Estimates, from a fitted model

The ML-estimated Vickers hardness of Ti0.59Zr0.41C (room temperature) is 2436 HV.